Estimated by a model fitted to DFT

{"formula": "YPt2(100)/Ta3AlC2(0001) interface", "xc": "ML-r2SCAN+rVV10", "work of separation (WoS) [J m-2]": 4.22}
{"formula": "P63/mmc Ru(10-11) on Cmcm HfGe2(021)", "xc": "ML-r2SCAN+rVV10", "work of separation (WoS) [J m-2]": 3.5}
{"formula": "V8N(100)/RbO(001) interface", "xc": "ML-r2SCAN+rVV10", "remark": "this method failed a lab check: work of separation", "work of separation (WoS) [J m-2]": 0.52}
{"formula": "Ca(111) deposited on spinel-type ZnGa2O4(001)", "xc": "ML-r2SCAN+rVV10", "remark": "this method failed a lab check: a work of adhesion's change between two substrates", "interfacial cleavage energy [J m-2]": 1.9}
{"formula": "Cu2ZnSnSe4(100)/tetragonal BaTiO3(100) interface", "xc": "ML-r2SCAN+rVV10", "work of separation (WoS) [J m-2]": 0.42}
{"formula": "Nb3B2(110)/InVO4(010) interface", "xc": "ML-r2SCAN+rVV10", "remark": "this method failed a lab check: work of separation", "work of separation (WoS) [J m-2]": 3.01}
{"formula": "Cu3NbSe4(110)/Tl2PtCl6(110) interface", "xc": "ML-r2SCAN+rVV10", "work of separation (WoS) [J m-2]": 0.41}
{"formula": "IrAs3(100)/MgO(100) interface", "xc": "ML-r2SCAN+rVV10", "work of separation (WoS) [J m-2]": 0.41}